ML estimates for known or invented materials (not calculations):

Calculations on orthorhombic BeSiP$_2$(111) surface (space group C222) with ML-r²SCAN yield a surface energy of 1.29 J/m^2.

Calculations on the (100) surface of MnFe7Co16O32 (space group P21/c) with ML-r²SCAN yield a surface energy of 1.50 J/m^2.

With ML-r²SCAN, we obtain for hexagonal V$_2$CN(10$\bar{1}$1) surface (space group P6$_3$/mmc) a surface energy of 2.61 J/m^2.

With ML-r2SCAN+rVV10, we obtain for monoclinic C$_2$H$_6$Te$_2$(010) surface (space group C2/c) a surface energy of 0.15 J/m^2.

Calculations on rhombohedral aluminum monoselenide(10$\bar{1}$0) surface (space group R3m) with ML-r2SCAN+rVV10 yield a surface energy of 0.75 J/m^2.

Calculations on orthorhombic Mn(OH)F(100) surface (space group P2$_1$2$_1$2$_1$) with ML-r²SCAN yield a surface energy of 0.50 J/m^2.

With ML-r²SCAN, we obtain for hexagonal Zr$_6$CoZn$_2$(10$\bar{1}$0) surface (space group P$\bar{6}$2m) a surface energy of 1.69 J/m^2.

Calculations on orthorhombic Nb$_9$FeSi$_{10}$(111) surface (space group Pbam) with ML-r²SCAN yield a surface energy of 2.05 J/m^2.